Properties predicted by machine learning for possibly hypothetical materials (not calculations)

According to ML-r2SCAN meta-GGA, RbSrCl2F3 (space group P1) (remark: without LO-TO splitting) has a top optical phonon of 447 cm-1.